Machine-learning estimates, not calculations

With ML-HSE06, we obtain for the C_Ge-Ge_O complex in argutite (GeO2) (remark: shallow levels aren't counted) a ε(+6/+4) referenced to the valence band edge of 0.69 eV. Calculations on the Se_O-Ta_Zr pair in monoclinic ZrO2 with ML-HSE06 yield a charge-conserving binding energy for Se_O(0) + Ta_Zr(0) → Se_O–Ta_Zr(0) of 0.3 eV. Calculations on calcium on the tin site paired with zirconium in place of one tin atom in rutile SnO2 with estimated HSE06 (remark: shallow levels aren't counted) yield a 0/-1 level relative to the VBM of 0.94 eV. With ML-predicted HSE06, we obtain for a single Te atom replacing Si next to the Na_i defect in diamond cubic Si a complex binding energy with E_F at the valence band's top of -0.74 eV. With ML-predicted HSE06, we obtain for the nearest-neighbour configuration of a single F interstitial and the Si_O substitutional defect in bixbyite In2O3 a binding energy associated with Si_O(+4) + F_i(-1) → Si_O–F_i(+3) of 1.9 eV. With surrogate HSE06, we obtain for the V_Si defect adjacent to one Zn atom in place of a host C atom in 3C-SiC a fixed-charge binding energy (q = -2) of 3.24 eV. Calculations on Hf on Ga's site next to interstitial Co in zinc-blende GaAs with surrogate HSE06 yield a binding energy associated with Hf_Ga(+1) + Co_i(+1) + 2 e⁻ → Hf_Ga–Co_i(0) of 0 eV. With surrogate HSE06, we obtain for the Zn_Al-Zr_Al pair in wurtzite AlN in P63mc (remark: shallow levels aren't counted) a +1/0 ionization level above the VBM of 0.4 eV. Calculations on one Ti atom in place of a host Al atom immediately neighbouring one Sc atom in place of a host Al atom in theta-Al2O3 with ML-predicted HSE06 (remark: shallow levels aren't counted) yield a ε(0/-1) − E_V of 5.56 eV. Calculations on interstitial H next to interstitial vanadium (V, which isn't a vacancy) in wurtzite GaN in P63mc with ML-predicted HSE06 (remark: shallow levels aren't counted) yield a (+1/0) donor level above the valence band of 2.68 eV. With ML-estimated HSE06, we obtain for Co_int(+2) in β-Ga2O3 an energy barrier for diffusion (excluding formation) of 0.37 eV. With ML-estimated HSE06, we obtain for As on O's site next to W on Hf's site in polar orthorhombic HfO2 (remark: shallow levels aren't counted) a transition level above valence band (-1/-2) of 4.93 eV.